Estimated by a model fitted to DFT

Q: What does ML-r²SCAN+rVV10 give for an Ir(111) coating on GeO2(101) (rutile structure) (remark: this method failed a lab check: a work of adhesion's change between two substrates)?
A: The ideal work of separation is 1.49 J m-2.

Task: estimate the ML-r²SCAN+rVV10 result for P63mc InN(11-20) on F-43m CuI(110).
Answer: ideal work of separation 0.6 J m-2

Q: What does ML-r²SCAN+rVV10 give for P6_3/mmc Nb2AlC(0001) on P6_3/mmc Sr(10-10)?
A: The ideal work of separation is 1.97 J m-2.

Task: estimate the ML-r²SCAN+rVV10 result for Fd-3m PrPt2(111) on P6/mmm La10Si8O3(10-10).
Answer: ideal work of separation 2.61 J m-2

Task: estimate the ML-r²SCAN+rVV10 result for P6/mmm AlB2(0001) on P4/mbm Mo3B2(100).
Answer: ideal work of separation 4.05 J m-2

Task: estimate the ML-r²SCAN+rVV10 result for P6_3mc GaN(11-20) on P6_3/mmc MoS2(0001).
Answer: ideal work of separation 0.33 J m-2

Q: What does ML-r²SCAN+rVV10 give for Fd-3m Si(100) on Fm-3m YN(100)?
A: The ideal work of separation is 1.51 J m-2.

Q: What does ML-r²SCAN+rVV10 give for P4_132 Ta3Al2C(100) on Fd-3m ScNi2(100)?
A: The ideal work of separation is 4.44 J m-2.

Task: estimate the ML-r²SCAN+rVV10 result for P6/mmm SrPd5(11-21) on P-6m2 MoP(10-11).
Answer: ideal work of separation 3.14 J m-2

Q: What does ML-r²SCAN+rVV10 give for Im-3m Mo(111) on C222_1 Y3TaO7(110) (remark: this method failed a lab check: work of separation)?
A: The ideal work of separation is 1.94 J m-2.

Task: estimate the ML-r²SCAN+rVV10 result for Fm-3m NdTe(100) on P6/mmm CoSn(0001).
Answer: ideal work of separation 2.06 J m-2

Task: estimate the ML-r²SCAN+rVV10 result for Fm-3m TaN(100) on Im-3m Mo(110).
Answer: ideal work of separation 4.01 J m-2

Task: estimate the ML-r²SCAN+rVV10 result for P63/mmc NiSb(0001) on Pa-3 PdSb2(100).
Answer: ideal work of separation 2.23 J m-2

Q: What does ML-r²SCAN+rVV10 give for Pm-3m RuAl(100) on F-43m ScAuSn(100) (remark: this method failed a lab check: work of separation)?
A: The ideal work of separation is 3.76 J m-2.

Task: estimate the ML-r²SCAN+rVV10 result for P4/nmm ZrSiSe(001) on P4/mmm CuAu(001).
Answer: ideal work of separation 1.43 J m-2

Q: What does ML-r²SCAN+rVV10 give for P6/mmm TiB2(10-12) on Fd-3m Si(100) (remark: this method failed a lab check: work of separation)?
A: The ideal work of separation is 3.39 J m-2.